TaN(10-10) [P-62m] grown on TiO(20-1)
functional: ML-r2SCAN+rVV10
remark: this method failed a lab check
work of separation W_sep: 3.8 J m⁻²